Machine-learning estimates, not calculations

Q: What does estimated r²SCAN+rVV10 give for Pm-3m TmTl(100) on Cmcm Pd3S(001)?
A: The work of separation W$_{sep}$ is 4.08 J/m².

Task: estimate the estimated r²SCAN+rVV10 result for P4/nmm Ta2Se(001) on P4/nmm CaHBr(001) (remark: this method failed a lab check: work of separation).
Answer: work of separation W$_{sep}$ 0.25 J/m²

Q: What does estimated r²SCAN+rVV10 give for I4/m Zr5Te4(110) on P4/mbm Hf3Ge2(111)?
A: The work of separation W$_{sep}$ is 1.97 J/m².

Q: What does estimated r²SCAN+rVV10 give for Pbcn Mo2C(101) on P-3m1 PdTe2(0001)?
A: The work of separation W$_{sep}$ is 2.54 J/m².

Task: estimate the estimated r²SCAN+rVV10 result for MgMoO$_4$(110) covered by La$_2$Si$_2$O$_7$(001).
Answer: work of separation W$_{sep}$ 0.75 J/m²

Task: estimate the estimated r²SCAN+rVV10 result for Pnma Ni2Si(001) on Pnma YScO3(110) (remark: this method failed a lab check: work of separation).
Answer: work of separation W$_{sep}$ 1.37 J/m²

Q: What does estimated r²SCAN+rVV10 give for cubic CdS(100) covered by Ti$_3$AlN(100) (remark: this method failed a lab check: work of separation)?
A: The work of separation W$_{sep}$ is 2.42 J/m².

Task: estimate the estimated r²SCAN+rVV10 result for CuAlS$_2$(110) covered by GaP(110).
Answer: work of separation W$_{sep}$ 1.65 J/m²

Task: estimate the estimated r²SCAN+rVV10 result for NaYS$_2$(10$\bar{1}$4) covered by Ta(110) (remark: this method failed a lab check: work of separation).
Answer: work of separation W$_{sep}$ 1.43 J/m²

Q: What does estimated r²SCAN+rVV10 give for Pm-3m YbPd(111) on Pm-3m RuAl(110)?
A: The work of separation W$_{sep}$ is 2.96 J/m².

Task: estimate the estimated r²SCAN+rVV10 result for Mo$_3$Ge(111) covered by CuAu(110).
Answer: work of separation W$_{sep}$ 3.46 J/m²

Q: What does estimated r²SCAN+rVV10 give for R-3m SmSI(0001) on I-42d MgSiAs2(100)?
A: The work of separation W$_{sep}$ is 0.27 J/m².

Task: estimate the estimated r²SCAN+rVV10 result for Cu$_2$ZnGeSe$_4$(001) covered by HfH$_2$(101) (remark: this method failed a lab check: work of separation).
Answer: work of separation W$_{sep}$ 1.08 J/m²

Q: What does estimated r²SCAN+rVV10 give for Fm-3m SrSe(100) on R-3c Ga2O3(10-11)?
A: The work of separation W$_{sep}$ is 1.43 J/m².

Q: What does estimated r²SCAN+rVV10 give for ZrAl$_3$(001) covered by HfRu(110)?
A: The work of separation W$_{sep}$ is 3.57 J/m².

Q: What does estimated r²SCAN+rVV10 give for Cs$_2$TeBr$_6$(100) covered by Th(100) (remark: this method failed a lab check: work of separation)?
A: The work of separation W$_{sep}$ is 0.44 J/m².

Task: estimate the estimated r²SCAN+rVV10 result for ScCl$_3$(0001) covered by Cs$_2$GeF$_6$(111).
Answer: work of separation W$_{sep}$ 0.18 J/m²

Task: estimate the estimated r²SCAN+rVV10 result for TaIr$_3$(100) covered by ZrTe(11$\bar{2}$0).
Answer: work of separation W$_{sep}$ 3.39 J/m²

Q: What does estimated r²SCAN+rVV10 give for Ti$_3$Se$_4$(10$\bar{1}$0) covered by Pd$_4$S(100)?
A: The work of separation W$_{sep}$ is 2.33 J/m².

Q: What does estimated r²SCAN+rVV10 give for V$_3$Sn(110) covered by ThP(100)?
A: The work of separation W$_{sep}$ is 3.07 J/m².

Q: What does estimated r²SCAN+rVV10 give for YZn(111) covered by SmRh(110)?
A: The work of separation W$_{sep}$ is 2.62 J/m².

Task: estimate the estimated r²SCAN+rVV10 result for Pd$_2$Si(10$\bar{1}$0) covered by BaPd(010).
Answer: work of separation W$_{sep}$ 1.79 J/m²

Task: estimate the estimated r²SCAN+rVV10 result for Te$_2$SO$_7$(110) covered by hexagonal Co(10$\bar{1}$1) (remark: this method failed a lab check: work of separation).
Answer: work of separation W$_{sep}$ 1.57 J/m²

Q: What does estimated r²SCAN+rVV10 give for F-43m CdTe(111)A on R-3m Sr3P2O8(0001)?
A: The work of separation W$_{sep}$ is 0.45 J/m².

Q: What does estimated r²SCAN+rVV10 give for P6/mmm HfB2(10-11) on I-42d AgGaSe2(101) (remark: this method failed a lab check: work of separation)?
A: The work of separation W$_{sep}$ is 1.58 J/m².

Task: estimate the estimated r²SCAN+rVV10 result for PbTi$_3$O$_7$(001) covered by hexagonal BN(0001).
Answer: work of separation W$_{sep}$ 0.36 J/m²

Task: estimate the estimated r²SCAN+rVV10 result for R-3m SnSb2Te4(0001) on Pmc21 AlGaN2(100) [wurtzite (11-20)].
Answer: work of separation W$_{sep}$ 0.48 J/m²

Q: What does estimated r²SCAN+rVV10 give for MoGe$_2$(001) covered by Cs(110)?
A: The work of separation W$_{sep}$ is 1.27 J/m².

Task: estimate the estimated r²SCAN+rVV10 result for Y$_5$Ge$_3$(0001) covered by Ti(0001).
Answer: work of separation W$_{sep}$ 2.89 J/m²

Task: estimate the estimated r²SCAN+rVV10 result for Si(110) covered by Al(100) (remark: this method failed a lab check: work of separation).
Answer: work of separation W$_{sep}$ 2.09 J/m²

Q: What does estimated r²SCAN+rVV10 give for Mo$_2$C(010) covered by Co$_2$MnSi(111)?
A: The work of separation W$_{sep}$ is 4.79 J/m².

Task: estimate the estimated r²SCAN+rVV10 result for Pb(111) covered by HfRu(111).
Answer: work of separation W$_{sep}$ 2.82 J/m²